Estimates for ideal, clean interfaces

When the FeCo(110)/hexagonal MoS<sub>2</sub>(0001) interface is calculated with ML-estimated r2SCAN+rVV10 (remark: this method failed a lab check: work of separation), the work of interfacial separation is 1.38 J m-2.
We ran ML-estimated r2SCAN+rVV10 on the ScPd<sub>3</sub>(111)/Zn<sub>2</sub>PN<sub>3</sub>(100) interface (remark: this method failed a lab check: work of separation) and found that its work of interfacial separation is 1.85 J m-2.